Predictions of a model fitted to DFT for materials that may not exist (not simulated directly)

When rhombohedral V4Au3O (space group R-3m) is calculated with ML-r2SCAN, the electron-phonon resistivity at 300 K is 60 μΩ·cm.